Estimates, from a fitted model

For each compound: ML-estimated band gap [eV]; ML-estimated T_m [K]
Li2Cd0.5Zn0.5SnS4 = 2.87 1182
BiBr2.7O0.3 = 2.48 581
Cs2AgIn0.02Sb0.98Br6 = 2.16 798
SmCeSe3 = 1.07 1835
NbTaMo2O11 = 2.97 1401
cubic PAgMn (F-43m) = 0.63 1215
Cs1.95Rb0.05Sr3P4O14 = 6.66 1448
LiMg0.8Zn0.2As = 1.54 1442
Li2HgBr4 = 3.47 608
Ba2As1.58Sb0.42Se5 = 1.38 1074
Fe0.8Ru0.2AgSe2 = 0.38 987
Gd3NbS7 = 1.62 1755
LaTiS3 = 0.18 1768
KHo0.9Gd0.1O4 = 4.18 1317
AgH2 = 3.02 516
K2Be3(SnS4)2 = 2.92 1052
ZnGa2Te3.99Se0.01 = 1.64 1153
Ag3SbTe0.06S2.94 = 1.87 766
GaAs0.99Bi0.01 = 1.29 1427
Al0.45Cd0.5Sb0.5Te0.55 = 1.68 1161
In2Te7 = 0.69 780
Rb3Ga3Si7S20 = 3.72 1101
EuAg2SiS4 = 2.27 1258
SrAlClO2 = 6.27 1623
ZnC2S2N2 = 4.17 564
ScTe2Ag = 0.79 1322
Cs4ZnFe2As2P2 = 0.74 1139
K3Au8Se6 = 1.80 802
Fe2Mo0.25W0.75O6 = 1.95 1528
Al0.995Si0.005Se = 2.35 1362
TeS3 = 1.99 527
Cs2SnBr4.69Cl1.31 = 3.31 796